Calculated results with some random noise added

monoclinic HfO2 in P21/c, Mg on Hf's site next to Zr on Hf's site
functional: approximate HSE06
defect-pair binding energy for Mg_Hf(-2) + Zr_Hf(0) → Mg_Hf–Zr_Hf(-2): 0.1 eV

beta-Ga2O3 in C2/m, Cl_O-Li_Ga pair
functional: approximate HSE06
remark: the host may rearrange around Cl_O–Li_Ga(+2)
(+2/+1) level measured from the valence band maximum: 0.88 eV

4H-SiC, substitutional Ga on the Si sublattice
functional: approximate HSE06
charge transition level (0/-1) below the conduction band minimum: 3.05 eV

β-Si3N4, Au on interstitial sites, q = +1
functional: approximate HSE06
diffusion barrier (along [0 0 1]): 0.41 eV

monoclinic ZrO2 in P21/c, silicon on the zirconium site
functional: approximate HSE06
remark: some electrons of Si_Zr(-2) may be the host's own
-1/-2 ionization level above the VBM: 4.79 eV

bulk 2H-WSe2, Mg atom at an interstitial site in charge state +2
functional: approximate r2SCAN
kinetic barrier to long-range diffusion (within the (0 0 1) plane): 1.21 eV

Si2N2O in Cmc21, carbon hopping via vacancies, orthorhombic, on N's site, paired with a vacancy of N, charge 0
functional: approximate HSE06
migration barrier (along [0 0 1]): 5.86 eV

BAs in F-43m, Cr_int in charge state 0, zinc-blende
functional: approximate r2SCAN
remark: At the highest saddle the closed shell isn't the lowest electronic state; If the spin changes on the way, to 4 unpaired electrons, the barrier in r2SCAN could be as low as 1.86 eV; If the spin changes on the way, to 4 unpaired electrons, the barrier in HSE06 could be as low as 1.51 eV; If the spin changes on the way, to 2 unpaired electrons, the barrier in r2SCAN in the smaller cell could be as low as 2.58 eV
activation energy for migration (in all three dimensions): 3.69 eV

TaC in Fm-3m, In(Ta) diffusing via V(Ta), rock-salt
functional: approximate r2SCAN
diffusion barrier (in all three dimensions): 5.62 eV

rock-salt MgO, V_Mg-H_i complex
functional: approximate HSE06
complex binding energy for total charge +1: 2.07 eV

zinc-blende GaAs, nearest-neighbour pair of the Ga_As substitutional defect and the Te-on-As substitution
functional: approximate HSE06
transition level above valence band (0/-1): 0.19 eV

wurtzite GaN in P63mc, substitutional C on the Ga sublattice next to C at a Ga site
functional: approximate HSE06
-1/-2 thermodynamic level below the CBM: 0.36 eV

zinc-blende CdTe, nearest-neighbour pair of the Cd vacancy and Ga on the Cd sublattice
functional: approximate HSE06
CBM-referenced depth of ε(+1/-1): 1.13 eV

quartz (SiO2) in P3221, B_Si-Ga_Si pair
functional: approximate HSE06
remark: the host may rearrange around B_Si–Ga_Si(0)
transition level above valence band (0/-1): 1.35 eV

corundum (Al2O3), Hf occupying one Al site in the first coordination shell of the C-on-Al substitution
functional: approximate HSE06
remark: C_Al–Hf_Al(0) has rearranged away from the named sites
binding energy of the neutral pair: 4.62 eV

fluorite CaF2, O on F's site next to a vacancy of Ca
functional: approximate HSE06
remark: the host may rearrange around O_F–v_Ca(-1); O_F–v_Ca can rearrange into a lower defect; the host may rearrange around v_Ca(0)
binding energy in the neutral charge state: 1.25 eV

TiO2 in I41/amd, H in interstitial configuration in the +1 charge state, anatase
functional: approximate r2SCAN
migration enthalpy (within the (0 0 1) plane): 0.53 eV

diamond-cubic Ge, C on Ge's site next to interstitial F
functional: approximate HSE06
energy of the +1/-1 transition above the valence band top: 0.44 eV

c-Si, Bi at a Si site paired with the Si vacancy
functional: approximate HSE06
binding energy (positive if they attract) (Bi_Si(+1) + v_Si(-1) → Bi_Si–v_Si(0)): 2.08 eV

cubic diamond (C), O on C's site next to interstitial C
functional: approximate HSE06
fixed-charge binding energy (q = 0): 9.79 eV

garnet Y3Al5O12, As interstitial [+3]
functional: approximate HSE06
diffusion barrier (along [1 1 1]): 0.98 eV

w-AlN, sulfur at a nitrogen site paired with scandium at an aluminum site
functional: approximate HSE06
remark: at or just beyond a band edge in HSE06
transition level above valence band (0/-1): 5.55 eV

rutile SnO2, complex of the In-on-Sn substitution and a single Sb atom replacing Sn at nearest-neighbour separation
functional: approximate HSE06
+1/0 level below the conduction band minimum: 2.76 eV

In0.5Ga0.5As, with In and Ga in alternate (001) planes (the real alloy is mostly random), complex of a single H interstitial and a single H interstitial at nearest-neighbour separation
functional: approximate HSE06
binding energy (positive if they attract) (between neutral defects): 1.6 eV